Crystal & Space group & System & Theory & Remark & Result \\
\hline
VSe$_2$ contact to monolayer BiOCl & - & - & ML-r2SCAN+rVV10 with HSE06 band edges & this method failed a lab check & Φ$_{Bn}$ 0.5 eV \\
amorphous Al0.6La0.4O1.5 on monolayer MoSe2 & - & - & ML-r2SCAN with hybrid band edges & a learned potential made the glass; this method failed a lab check & conduction-band offset (insulator minus the semiconductor) 2.8 eV \\
AgPdWS$_8$ & #65 & - & ML-r2SCAN+rVV10 & - & plasma energy 2.1 eV \\
Mg$_8$Ga$_8$O$_{19}$(010) slab & #8 & - & ML-DFT-r2SCAN & - & specific surface energy 1.5 J m-2 \\
cubic NdHg(100)/rhombohedral RbYS$_2$(10$\bar{1}$4) stack & - & - & ML-r2SCAN+rVV10 with HSE06 band edges & this method failed a lab check; 4f levels left out & Φ$_{Bn}$ 0.2 eV \\
film of Ru(0001) on β-YF3-structured YF$_3$(010) & - & - & ML-r2SCAN+rVV10 & this method failed a lab check & ideal work of separation 0.5 J m-2 \\
Ba$_4$Ca$_5$VSi$_6$(001) slab & #19 & - & ML-DFT-r2SCAN & - & specific surface energy 0.6 J m-2 \\
CsTiTe$_3$ & #14 & - & ML-DFT-HSE06 & - & estimated band gap E$_g$ 1.0 eV \\
ErLaAl$_2$O$_6$ & #26 & - & ML-DFT-r2SCAN & - & static dielectric constant 20 \\
cubic ZnSe(110)/orthorhombic BaAu$_2$P$_4$(001) heterojunction & - & - & ML-r2SCAN+rVV10 with HSE06 band edges & - & valence-band offset (film minus the substrate) -0.9 eV \\
Sc$_2$Pb$_4$S$_7$(0001) slab & #160 & - & ML-DFT-r2SCAN & - & ionisation energy 6.0 eV \\
Sr$_2$PdZn$_2$(100) slab & #38 & - & ML-RPBE & - & hydrogen adsorption energy calculated with the RPBE functional -0.3 eV \\
R-3 TiNb3O6(11-20) on P63/mmc MoSe2(0001) & - & - & ML-r2SCAN+rVV10 with HSE06 band edges & - & valence-band offset (film minus the substrate) -0.1 eV \\
Cs$_3$NaAg$_2$Sb$_2$ & #2 & - & ML-r2SCAN+rVV10 & - & electron effective mass 0.4 m_0 \\
Si$_9$Sn$_3$Sb$_4$Te$_8$ & #123 & - & ML-r2SCAN+rVV10 & - & rigidity modulus 25 GPa \\
EuPdPb$_2$(112) slab & #63 & - & ML-DFT-r2SCAN & - & specific surface energy 0.6 J m-2 \\
K$_3$(O$_2$)Br & #123 & - & ML-DFT-HSE06 & - & estimated band gap E$_g$ 3.0 eV \\
junction between Ge and InP, pseudomorphic on Ge$_{0.9}$Sn$_{0.1}$(001) & - & - & ML-HSE06 + spin-orbit coupling & this method failed a lab check & valence-band offset (first layer minus the second layer) 0.9 eV \\
BeGeAsP & #9 & antisite phosphorus on the arsenic sublattice, in the growth that favours it most & ML-r2SCAN with HSE06 band edges & further charges may be stable & defect formation energy with E$_F$ halfway between the VBM and CBM 0.0 eV \\
In3AlN4 & Cm & interstitial H & ML-DD-RSH-CAM & further charges may be stable & E(1+/0) - E$_{VBM}$ 1.5 eV \\
cubic FeCo(110)/hexagonal AlN(10$\bar{1}$0) stack, coincidence cell 2 & - & - & ML-r2SCAN+rVV10 with HSE06 band edges & this method failed a lab check & Φ$_{Bn}$ 3.0 eV \\
Ga$_2$PCl$_2$ in bilayer form & - & - & ML-r2SCAN+rVV10 & this method failed a lab check & W$_{sep}$ 0.20 J m-2 \\
MgZrZn$_2$Si$_2$N$_6$ & #2 & - & ML-DFT-r2SCAN & - & average lattice thermal conductivity κ$_L$ at 300 K without isotope scattering (Boltzmann transport equation, r2SCAN) 10 W/(m K) \\
KNaLa2V2O8 & P4/nmm & - & ML-DFT-r2SCAN & without LO-TO splitting & ω$_{max}$(Γ) 849 1/cm \\
amorphous S30Sc9Se61 & - & - & ML-DFT-HSE06 & a learned potential made the glass & estimated energy gap excluding band tails 2.3 eV \\
Ca2FeNbO6 & P-1 & - & ML-DFT-r2SCAN & without LO-TO splitting & ω$_{max}$(Γ) 802 1/cm \\
Cd on amorphous ZrO2 with 4.5 O/nm² between them & - & - & ML-DFT-r2SCAN & a learned potential made the glass; this method failed a lab check & WF_eff 4.7 eV \\
Cd(10$\bar{1}$0) contact to monolayer h-BN & - & - & ML-r2SCAN+rVV10 with HSE06 band edges & this method failed a lab check & Φ$_{Bn}$ 2.7 eV \\
film of Tl(0001) on thortveitite-structured Y$_2$Si$_2$O$_7$(110) & - & - & ML-r2SCAN+rVV10 with HSE06 band edges & - & Φ$_{Bn}$ 2.3 eV \\
In$_2$SiSe(001) slab & #122 & from the bulk band edges & ML-DFT-r2SCAN & - & ionisation energy 4.8 eV \\
Cr6O & Pmmm & - & ML-DFT-r2SCAN & - & plasma energy 2.2 eV \\
Ni(001) on K-ended KMgF3(001) (cubic perovskite structure) & - & - & ML-r2SCAN+rVV10 with HSE06 band edges & - & Φ$_{Bn}$ 5.6 eV \\